Calculated results with some random noise added

approximate HSE06 predicts that C on Si's site next to Ga on Si's site in silicon has a E_B (neutral) of 0.39 eV.
approximate HSE06 gives the +1 state of Cl in interstitial configuration in 4H-SiC a migration barrier (within the (0 0 1) plane) of 1.84 eV.